These calculated values have been blurred a little, so none is exact

Q: What does approximate HSE06 give for Be occupying one Si site paired with one Ti atom in place of a host Si atom at nearest-neighbour distance in 4H-SiC in P63mc?
A: The 0/-1 level relative to the VBM is 0.48 eV.

Q: What does approximate HSE06 give for the Cu_Ga-S_As complex in zinc-blende GaAs?
A: The pair binding energy (Cu_Ga(-2) + S_As(+1) → Cu_Ga–S_As(-1)) is 1.31 eV.

Q: What does approximate HSE06 give for the O_N-Si_Al pair in wurtzite AlN?
A: The complex binding energy, O_N(-1) + Si_Al(+1) + e⁻ → O_N–Si_Al(-1) is 1.39 eV.

Task: estimate the approximate r2SCAN result for the +4 state of Ge atom at an interstitial site in α-Al2O3.
Answer: migration barrier (in all three dimensions) 3.42 eV

Task: estimate the approximate HSE06 result for Mg on Hf's site next to Y on Hf's site in baddeleyite-type HfO2 (remark: the host may rearrange around Mg_Hf–Y_Hf(+2); the host may rearrange around Mg_Hf(+2); the host may rearrange around Y_Hf(+1)).
Answer: binding energy (positive if they attract) (Fermi level at the host's own trapped hole's level) 0.29 eV

Task: estimate the approximate r2SCAN result for interstitial Mo with charge +3 in wurtzite GaN (unpaired electrons: 3) (remark: If the spin changes on the way, to 1 unpaired electrons, the barrier in r2SCAN could be as low as 1.70 eV; If the spin changes on the way, to 1 unpaired electrons, the barrier in HSE06 could be as low as 1.93 eV).
Answer: kinetic barrier to long-range diffusion (within the (0 0 1) plane) 1.6 eV

Q: What does approximate HSE06 give for a nearest-neighbor pair of a Zn_Ga substitution and Fe on the Ga site in β-Ga2O3?
A: The binding energy for all-neutral constituents is 0.1 eV.

Task: estimate the approximate r2SCAN result for In(i) carrying total charge +3 in monoclinic ZrO2.
Answer: migration enthalpy (within the (-1 0 2) plane) 1.92 eV

Task: estimate the approximate HSE06 result for a Mg_C substitution in diamond (C).
Answer: depth of the -1/-2 level below the CBM 1.78 eV

Task: estimate the approximate HSE06 result for a vacant Ti site beside a missing O atom in anatase TiO2 (remark: the host may rearrange around v_O–v_Ti(+2); a lower state of v_O–v_Ti(+2) may be missing; the host may rearrange around v_Ti(0)).
Answer: Fermi-level-dependent binding energy at the host's own trapped hole's level 0.22 eV

Q: What does approximate r2SCAN give for mobile interstitial Au in the +3 charge state in Hf0.5Zr0.5O2 in hafnia's polar orthorhombic form, with Hf and Zr in alternate (001) planes (remark: r2SCAN's barrier changed by +0.33 eV from the smaller supercell to the larger, so it may not be converged in the cell's size)?
A: The migration barrier (along [1 0 0]) is 2.1 eV.

Q: What does approximate HSE06 give for the Ge_Si-Hf_Si pair in α-quartz SiO2 in P3221?
A: The pair binding energy at total charge 0 is 0.07 eV.

Q: What does approximate HSE06 give for N at an O site beside N at an O site in ZrSiO4 in I41/amd?
A: The binding energy of the complex formed via N_O(0) + N_O(+1) → N_O–N_O(+1) is 2.53 eV.